Predictions of a model fitted to DFT.

Formula & Theory & Remark & n-type SBH [eV] \\
\hline
film of hexagonal Ta$_4$AlC$_3$ (0001) on orthorhombic Si$_2$CN$_4$ (100) & ML-r2SCAN+rVV10 with HSE06 band edges & this method failed a lab check & 2.85 \\